Estimates, from a fitted model

compound | ML-estimated elastic modulus E [GPa]
CHf4O4Ti: 280
Al2.9285Ni1.8995Co0.15Fe0.022: 230
CoPb: 140
Ti3Si0.58Ge0.42C2: 320
Ta0.33Fe0.134Co0.201Mn0.335: 260
La2SrAl2O7: 240
Gd3.68La0.32Co2In0.97Ge4: 120
Dy3GaC: 150
TeAg3: 49
Sr2YSbO6: 190
Ga0.04Cu2Ge0.96O3: 73
K3LiIn3Ag3O8: 64
P0.27Ta0.27Fe0.3Al0.16: 280
AlCoCu2: 200
Mn3C2: 310
Hf2.5Ni2Sb0.5 (P42/mnm): 180
Zr4VNi2: 90
WOs3: 571
Y2CdGe2: 130
Pb0.06Ca0.94FeO2: 120
Ti2V2Si0.08C2.92N: 450
Ca0.8Sr1.2B2O5: 100
Ta1.31Mn1.69: 250
Pd0.3Ag0.7: 110
Li5Sr (P6/mmm): 10
Ba0.92Ni4Ge3.65As8.35: 120
Ta0.22Ti0.54Fe0.24Ge0.08C0.92: 360
Ta0.4Co0.6: 230
thulium tantalate (TmTaO4): 190
Ho2Te2O7: 100
Y2Sc2Sr2N: 50
Tl3B28: 290